Surrogate-model predictions:

Formula & Symmetry & Case & Method & Remark & Result \\
\hline
interface of PbZrO$_{3}$ with BaTiO$_{3}$, coherently strained to (001)-oriented PbHfO$_{3}$ & - & - & an ML model of a dielectric-dependent hybrid + spin-orbit coupling & this method failed a lab check & VBO (PbZrO$_{3}$ − BaTiO$_{3}$) 0.48 eV \\
Bi$_{3}$AsTe$_{6}$ & R3m & - & ML-HSE06 & - & high-frequency relative permittivity 27.6 \\
amorphous Co69B27Mg4 oxynitride with 36% N & - & - & ML-r2SCAN+rVV10 & a learned potential made the glass & ρ 4.43 g cm⁻³ \\
Sc16ReTe6S6N3 & R-3m & - & ML-r²SCAN & - & ħω_p 1.91 eV \\
a-HfO$_{2}$–crystalline Mo$_{3}$NbN$_{4}$ interface & - & - & ML-r²SCAN & a learned potential made the glass; this method failed a lab check & effective gate work function φ$_{m}$,eff 3.87 eV \\
a-SiO$_{2}$–AgMg interface & - & - & ML-r²SCAN & a learned potential made the glass; this method failed a lab check & effective gate work function φ$_{m}$,eff 3.45 eV \\
Immm RbO(011) on R-3m Sb2Te3(0001) & - & - & ML-r2SCAN+rVV10 & this method failed a lab check & work of interfacial separation 0.30 J/m2 \\
interface of AlP with Al$_{0.5}$Ga$_{0.5}$As, coherently strained to (110)-oriented GaAs$_{0.875}$P$_{0.125}$ & - & - & ML-HSE06 + spin-orbit coupling & this method failed a lab check & CBO (Al$_{0.5}$Ga$_{0.5}$As − AlP) 0.52 eV \\
single-layer arsenene supported on Ti(0001) & - & - & ML-r2SCAN+rVV10 & - & unrelaxed work of separation W$_{sep}$ 4.20 J/m2 \\
interface of Si$_{0.125}$Ge$_{0.875}$ with Si$_{0.3125}$Ge$_{0.6875}$, coherently strained to (001)-oriented Si & - & - & ML-HSE06 + spin-orbit coupling & this method failed a lab check & CBO (Si$_{0.3125}$Ge$_{0.6875}$ − Si$_{0.125}$Ge$_{0.875}$) -0.08 eV \\
Y-Co-Zn compound Y$_{2}$CoZn & P2$_{1}$/m & - & ML-r2SCAN, quasi-harmonic to first order & - & r²SCAN orientation-averaged coefficient of linear thermal expansion at 300 K 12.2 ppm/K \\
amorphous Al-doped Ta$_{2}$O$_{5}$ (8 cation % Al) & - & - & ML-r²SCAN & a learned potential made the glass & ε(0) 17.4 \\
YCl$_{3}$ bilayer & - & - & ML-r2SCAN+rVV10 & this method failed a lab check & interlayer separation energy 0.149 J/m2 \\
a-P$_{21.4}$W$_{8.3}$O$_{54.1}$N$_{16.2}$ & - & - & ML-r2SCAN with HSE06's shift & a learned potential made the glass; this method failed a lab check & predicted optical band gap E$_{g}$ from the Tauc plot 3.77 eV \\
a-IGTO (In:Ga:Sn = 66:18:16) & - & - & ML-r2SCAN+rVV10 & a learned potential made the glass & ρ 6.60 g cm⁻³ \\
single-layer PtS$_{2}$ supported on TiC(100) & - & - & ML-r2SCAN+rVV10 with HSE06 band edges & this method failed a lab check & φ$_{Bn}$ 0.72 eV \\
CuMgO3SSr2 & P-62m & - & ML-HSE06 & - & electron effective mass 1.25 m₀ \\
Nb-Pd-Sn compound Nb$_{14}$PdSn & Cmmm & - & ML-r²SCAN & - & ħω_p 4.29 eV \\
alpha-Ta & - & dilute solid solution of aluminum & ML-r²SCAN & - & enthalpy of dissolution of the solute from its elemental form -0.41 eV \\
SrTiCrO6 & Pc & at 300 K & ML-r²SCAN & - & isotopically pure κ$_{ph}$ 1.59 W m-1 K-1 \\
W(Li) alloy at 550 K & - & - & ML-r²SCAN & - & Gibbs free energy of grain boundary segregation -0.83 eV \\
Mg-Ir-In compound MgIrIn$_{2}$ & Fm$\bar{3}$m & (110)-oriented surface & ML-r2SCAN+rVV10 & - & work function Φ 4.14 eV \\
Ba$_{2}$Sr$_{5}$Hf$_{4}$PtO$_{17}$ & P2$_{1}$/c & - & ML-r²SCAN & - & high-frequency relative permittivity 4.38 \\
HgMgTe2 & Pna21 & La on Hg's site, in the growth that favours it most & ML-r2SCAN+rVV10 with HSE06 band edges & further charges may be stable & formation energy (E$_{F}$ = E$_{g}$/2) 1.33 eV \\
amorphous C60N35Si5 at 1.831 g/cm³ & - & - & ML-r2SCAN+rVV10 & a learned potential made the glass & energy of formation from the elements 0.05 eV per atom \\
AgNbO3/BaZr0.5Ti0.5O3 on SrTiO3(001) & - & - & an ML model of a dielectric-dependent hybrid + spin-orbit coupling & this method failed a lab check & VBO (AgNbO$_{3}$ − BaZr$_{0.5}$Ti$_{0.5}$O$_{3}$) 0.94 eV \\
CrVS$_{4}$ bilayer & - & - & ML-r2SCAN+rVV10 & this method failed a lab check & interlayer separation energy 0.357 J/m2 \\
a-Ti-La-O (cation ratio Ti:La = 73:27) & - & - & ML-r2SCAN+rVV10 & a learned potential made the glass & energy of formation from the elements -3.49 eV per atom \\
interface of Al$_{0.5625}$Ga$_{0.4375}$As with Al$_{0.5}$Ga$_{0.5}$As$_{0.6875}$P$_{0.3125}$, coherently strained to (001)-oriented GaAs$_{0.5625}$P$_{0.4375}$ & - & - & ML-HSE06 + spin-orbit coupling & this method failed a lab check & CBO (Al$_{0.5}$Ga$_{0.5}$As$_{0.6875}$P$_{0.3125}$ − Al$_{0.5625}$Ga$_{0.4375}$As) -0.03 eV \\
tin titanium oxide (SnTiO$_{3}$) & R$\bar{3}$ & - & ML-r²SCAN & - & shear modulus μ 23.3 GPa \\
pyrochlore-type La$_{2}$Zr$_{2}$O$_{7}$(110)/scheelite-type SrZnF$_{4}$(001) interface & - & - & ML-r2SCAN+rVV10 with HSE06 band edges & - & VBO (La$_{2}$Zr$_{2}$O$_{7}$ − SrZnF$_{4}$) 2.73 eV \\
B$_{6}$S$_{7}$ & P2$_{1}$/m & substitutional nitrogen on the sulfur site & ML-HSE06 & further charges may be stable & (0/-) charge transition level above the VBM 0.58 eV \\